Estimated by a model fitted to DFT

compound; theory; remark; result
interface between La(111) and TiO2(001) (brookite type); surrogate r²SCAN+rVV10; this method failed a lab check: a work of adhesion's change between two substrates; interface separation energy 2.1 J/m²
Pa-3 CuS2(110) on F-43m AlAs(110); surrogate r²SCAN+rVV10; this method failed a lab check: work of separation; work of separation per unit area 1.2 J/m²
R-3c Ti2O3(11-20) on P-3m1 La2O2S(01-11); surrogate r²SCAN+rVV10; this method failed a lab check: work of separation; work of separation per unit area 0.9 J/m²
film of I4/mmm In(001) on R-3m Ca2PI(0001); surrogate r²SCAN+rVV10; this method failed a lab check: work of separation; work of separation per unit area 0.2 J/m²